* LaAl$_{0.25}$Sc$_{0.75}$O$_{3}$/KNbO$_{3}$ heterojunction on a (001) Ba$_{0.5}$Pb$_{0.5}$TiO$_{3}$ substrate: an ML model of a dielectric-dependent hybrid with spin–orbit coupling (remark: this method failed a lab check) hole barrier from the first layer into the second 0.0 eV
* Y$_{10}$RuIn$_{3}$ (space group P6$_{3}$/mmc, #194), neutral vacant indium site, indium chemical potential at its upper limit: ML-DFT-r2SCAN defect formation energy 2.7 eV
* ordered CaTe$_{0.2}$S$_{0.8}$ (space group C2/m, #12): ML-r2SCAN+rVV10 (remark: without LO-TO splitting) top optical phonon 294 cm-1
* Y$_{6}$S$_{5}$ (space group C2/m, #12), (20$\bar{5}$) face: ML-DFT-r2SCAN work function 2.6 eV
* RbLiThF$_{6}$ (space group P$\bar{3}$1c, #163): ML-DFT-r2SCAN mean electron mass 2.2 m_e
* amorphous Zr45As38Zn17 oxide: ML-DFT-r2SCAN (remark: a learned potential made the glass) static dielectric constant 15
* Hf$_{0.7}$Sc$_{0.3}$O$_{1.85}$ gate dielectric on ML WS$_{2}$: ML-r2SCAN with hybrid band edges (remark: a learned potential made the glass; this method failed a lab check) electron barrier 2.1 eV
* F$\bar{4}$3m ZnS (110)/P$\bar{3}$c1 Mg$_{4}$Nb$_{2}$O$_{9}$ (0001) heterostructure: ML-r2SCAN+rVV10 with HSE06 band edges valence offset (film less substrate) 1.0 eV
* Hf$_{3}$Ti$_{2}$N$_{6}$ (space group C2/m, #12), (100) face: ML-DFT-r2SCAN surface energy 1.4 J/m2
* YAgSnTe$_{3}$ (space group P2$_{1}$/m, #11): ML-r2SCAN and r2SCAN+rVV10 static permittivity 32
* F$\bar{4}$3m NbFeSb (110)/I$\bar{4}$2d AgAlS$_{2}$ (101) heterostructure: ML-r2SCAN+rVV10 with HSE06 band edges valence offset (film less substrate) 1.3 eV
* BeNiAl$_{3}$BO$_{8}$ (space group Pmc2$_{1}$, #26): ML-r2SCAN+U estimated band gap 4.0 eV
* Y$_{3}$AlGa$_{5}$N$_{9}$ (space group P$\bar{1}$, #2): ML-DFT-r2SCAN electronic permittivity by r2SCAN 6.0
* MnSr gate on ZrO$_{2}$: ML-DFT-r2SCAN (remark: a learned potential made the glass) unrelaxed work of separation 2.8 J/m²
* C$_{11}$H$_{11}$BrO$_{2}$Mo (space group P$\bar{1}$, #2): ML-r2SCAN+rVV10 hole mass 17 m_e
* SrRe$_{2}$PdIrB$_{4}$ (space group P2, #3): ML-DFT-r2SCAN energy of formation -0.4 eV/atom